Predictions of a model fitted to DFT:

Sc₄Ir₂PdZn (R3̄m) was studied in ML-DFT-r2SCAN, where its Drude plasma frequency equals 4.6 eV.
Within ML-DFT-r2SCAN, DyCuNi (P1̄) is found to have a Drude plasma frequency of 3.4 eV.
Within ML-DFT-r2SCAN, Mg₄RhCu (P4/nbm) is found to have a Drude plasma frequency of 5.4 eV.
Within ML-DFT-r2SCAN, Sr3Cu2Ga4 (P4/mbm) is found to have a Drude plasma frequency of 3.4 eV.